Compound  Theory  Remark  n-type barrier height [eV]
Au3In–BeTe(110) interface  ML-r2SCAN with HSE06 band edges  this method failed a lab check  1.87